crystal	space group	method	ΔH<sub>f</sub> [eV atom⁻¹]
Na<sub>3</sub>WO<sub>4</sub>Cl	P4/nmm	ML-r2SCAN meta-GGA	-2.29